# Machine-learning estimates for known or invented materials

When the (0001) facet of Ga2Co3Cr (No. 164) is calculated with ML-r²SCAN, the γ_surf is 2.03 J/m^2.

When a-Te-Si (9 at.% Si, balance Te) is calculated with ML-HSE (remark: a learned potential made the glass), the estimated E_gap (excl. tail states) is 1.24 eV.

When In2ScSn2YSe2 (No. 11) is calculated with ML-HSE, the ΔEf is -0.90 eV/atom.

We ran ML-r²SCAN with HSE06's shift on a-Sb-Se-Te-As (22 at.% Se, 15 at.% Te and 13 at.% As, balance Sb) (remark: a learned potential made the glass; this method failed a lab check) and found that its estimated Tauc gap is 0.48 eV.

We ran ML-HSE06+D3 on Ga9ZnGe2PSe9 (No. 160) and found that its ΔEf is -0.57 eV/atom.

We ran ML-HSE06 on a learned potential's paths on strontium hopping between interstitial positions in Ga4SrO7 (No. 45) (ion charge: 2, path: the easiest) and found that its barrier height for migration is 0.79 eV.

When CuZn(110) on LiAlO2(100) (γ-LiAlO2 structure) is calculated with ML-r²SCAN+rVV10 with HSE06 band edges, the n-SBH is 2.64 eV.

We ran ML-r²SCAN on As solute in hcp Co at 700 K and found that its free energy change per solute atom on segregation from the bulk to grain boundaries is -0.49 eV.

We ran ML-r²SCAN on Zn2Ni5SiB2 (No. 127) and found that its plasma energy ħω_p is 4.21 eV.

We ran an ML model of the study of a defect (r²SCAN, against HSE06's band edges) on a substitutional nickel impurity at the tin site in SnZn2SiN4 (No. 31) (remark: further charges may be stable) and found that its ΔEf of the defect at midgap under optimal growth conditions for its formation is 3.04 eV.

We ran ML-HSE06 + spin-orbit coupling on the junction between In0.75Al0.125Ga0.125P and InGaAs (In fraction 0.0625), strained to GaAs (001) (remark: this method failed a lab check) and found that its CBO (In0.0625Ga0.9375As relative to In0.75Al0.125Ga0.125P) is -0.15 eV.

When a substitutional silicon impurity at the aluminum site in Al2K3As3 (No. 11) (Δμ at the growth limit of lowest defect ΔHf) is calculated with ML-r²SCAN+rVV10 with HSE06 band edges (remark: further charges may be stable), the E_form (EF at midgap) is 0.79 eV.